Machine-learning estimates, not calculations

ML-predicted hybrid DFT (HSE06) gives O migration by the vacancy mechanism in SiC in P63mc (4H, on Si's site, paired with a vacancy of Si, charge +2) a migration barrier of 7.65 eV.